Within ML-HSE06 + spin-orbit coupling, an In₀.₆₂₅Al₀.₀₆₂₅Ga₀.₃₁₂₅As₀.₈₁₂₅Sb₀.₁₈₇₅/AlₓGa₁₋ₓAs (x = 0.875) heterostructure, (001) orientation, at the in-plane lattice constant of In₀.₅₆₂₅Ga₀.₄₃₇₅As (remark: this method failed a lab check) is found to have a valence band discontinuity ΔE_v (positive if higher in the first layer) of 0.56 eV.

RbSbO3 in P6322 was studied in ML-HSE06, where its predicted energy gap equals 4.39 eV.

Within ML-HSE06, monoclinic F8 K1 Na2 Pb1 in #10 is found to have a predicted energy gap of 4.03 eV.

Within ML-r2SCAN, monoclinic Se4 Th2 Y3 in #12 is found to have a bulk modulus B of 78 GPa.

Within ML-HSE06, a Hᵢ center in orthorhombic As1 Cd1 P1 Sn1 in #24 (remark: further charges may be stable) is found to have a charge-state transition level (+/0) referenced to the VBM of 0.72 eV.

Within ML-r2SCAN+rVV10 with HSE06 band edges, Ir(001) on CaO(110) (rock salt structure) is found to have an electron injection barrier of 2.49 eV.

Within ML-r2SCAN+rVV10, monolayer MoS2 on Bi(01-12) is found to have a rigid work of separation of 0.36 J/m^2.

Within ML-r2SCAN+rVV10, a dilute solid solution of manganese in rhombohedral bismuth in #166 is found to have a solution enthalpy referenced to the pure solute element of 1.04 eV.

Within an ML model of a dielectric-dependent hybrid + spin-orbit coupling, a KTaO₃/BaHfₓSn₁₋ₓO₃ (x = 0.5) heterostructure, (001) orientation, at the in-plane lattice constant of LSAT (remark: this method failed a lab check) is found to have a conduction band discontinuity ΔE_c (positive if higher in the second layer) of 2.89 eV.

Within ML-HSE06, tetragonal Br9 K2 Pu1 Rb2 Se1 in #121 is found to have a predicted energy gap of 2.25 eV.

rhombohedral Hf2 Mg1 N4 Y1 in #166 was studied in ML-r2SCAN, where its heat of formation equals -1.78 eV/atom.

A Li(Mg) center in tetragonal magnesium tin nitride in #122 was studied in ML-DD-RSH-CAM (remark: further charges may be stable), where its charge-state transition level (0/-) referenced to the VBM equals 1.18 eV.